Task: estimate the ML-r2SCAN result for Y2Mg3Pd4 (space group P-3m1).
Answer: smallest principal value of unscreened ħω_p 4.64 eV

Task: estimate the ML-r2SCAN+SOC result for CaVO$_2$(SeO$_3$)F (space group Pbca).
Answer: conduction-band spin splitting 0.0 meV